ML-r²SCAN+U and HSE06 predicts that BiMnO4 (P21/c, #14) has an εs of 26.
ML-r²SCAN+U predicts that Li7Mg7V3Si3O24 (Pmn21, #31) has an εs of 7.
ML-r2SCAN predicts that BeHg3Te2Se2 (P41, #76) has an εs of 22.
ML-r²SCAN and r²SCAN+rVV10 predicts that CsCd2Br5 (P21/m) has an εs of 9.
ML-r²SCAN and r²SCAN+rVV10 predicts that Ga4SbAsP2 (I-4, #82) has an εs of 13.
ML-r2SCAN gives Ca4GeSiO8 (P-1, #2) an εs of 12.
ML-r2SCAN gives Si5O(PO4)6 (R-3) an εs of 5.7.
ML-r2SCAN predicts that HfTa(AsO4)3 (R3c) has an εs of 10.
ML-r²SCAN and PBEsol+U predicts that ZrAl2Se4 (Cm, #8) has an εs of 14.
ML-HSE06 gives Gd8W9Te3O48 (R3, #146) an εs of 9.
ML-r²SCAN+U and HSE06 gives ZnMnTeO6 (P-31c, #163) an εs of 14.
ML-r²SCANh predicts that MgHfN2 (R-3m, #166) has an εs of 40.